ML-DFT (r2SCAN) predicts that the AgZn–6H-SiC (0001) interface has an interfacial energy per unit area (γ_int) of 1.84 J/m². ML-r2SCAN+rVV10 gives KAgCdS₂ (space group P2/c, No. 13) an electron effective mass of 0.37 m_e. ML-r2SCAN on a learned potential's paths gives Mg migration by the interstitial mechanism in SrMg2O3 (space group Fm-3m) (charge: 2, path: the easiest) a diffusion barrier of 0.92 eV. ML-DFT (r2SCAN) gives HfGe (space group Cmcm, No. 63) an average linear thermal expansion coefficient at room temperature of 9.6 ×10⁻⁶ K⁻¹. ML-r2SCAN+U gives HgZnNi2F8 (space group Cmmm) an enthalpy of formation of -2.17 eV/atom. ML-r2SCAN+rVV10 with HSE06 band edges gives a fluorite-type PtIn₂ (111) contact on fluorite CaF₂ (111) (remark: this method failed a lab check) an n-type Schottky barrier height of 3.24 eV. ML-r2SCAN+rVV10 gives amorphous TeO₂-Nb₂O₅-Ta₂O₅-TiO₂ (21.7 mol% Nb₂O₅, 8.9 mol% TiO₂ and 5.7 mol% Ta₂O₅, balance TeO₂) (remark: a learned potential made the glass) a Young's modulus E of 61 GPa. ML-DFT (r2SCAN) gives MgZrTe₃ (space group R3̄, No. 148) a static dielectric constant κ of 28.8. ML-DFT (r2SCAN) gives tin dissolved at low concentration in α-Cr an E_sol relative to the pure solute element of 1.06 eV. ML-DFT (r2SCAN) gives the TaC–InAs (110) interface an interfacial energy per unit area (γ_int) of 1.31 J/m². ML-r2SCAN+rVV10 predicts that Rb(O₂)₄ (space group C2/m, No. 12) has a modulus of rigidity of 8.9 GPa. ML-DFT (r2SCAN) gives the neutral N vacancy (VN) in Ac₃Pa₂N₅S₂ (space group I4/mmm, No. 139) (nitrogen-rich environment) an E_form of 3.44 eV.